Estimates, from a fitted model

ML-estimated coefficient of linear thermal expansion [10⁻⁶/K]:
Cu₂CoGa = 14
Ru₀.₉Ni₀.₁ = 7.6
Pt₂Ga₇Se₃ (C2/c, #15) = 14
V0.09Ti0.91C0.88 = 8
Ag2CdO2 = 13
YS₁₃ = 23
ZrNaF₆ = 13
LaO6SbSr2 = 9
Ba₀.₇₅Zn₀.₂₅LiF₂.₈O₀.₁ = 24
La₂SrSe₂F₄ = 15
AlLiS₂ = 9
LaCr₀.₉Mg₀.₁O₃ = 9
AgH₃SO₅ = 23
Mg₂PIO₇ = 14
CoMg₂Tb₂Ge₃ = 13
Pmma RbCu5O3 = 17
Zn₀.₆Fe₀.₄S = 8
InTa₂C = 7.9
Mg₂.₉₉Y₀.₀₁Si₁.₅Bi₀.₅ = 15
I4/mcm Zr2S = 9
Zn₁₃Ce = 20
Zr₁.₉La₀.₁CSe = 9
Cd₂Ho₄Si₉Ge₇C₆ = 8
Na0.85Li0.15CoO2 = 12
S₃F = 33
Pb₂AlTmSe₄O₁₅ = 15
Cd₂Ge₂O₇ = 5.2
Ta₂KO₄ = 10
WMg₃N₄ = 7.0
Zr₀.₇₄Cr₂.₂₆ (Fd3̄m, #227) = 8
CsYbW₂O₈ = 10
P42/mnm Si0.62Sn0.38O2 = 4.5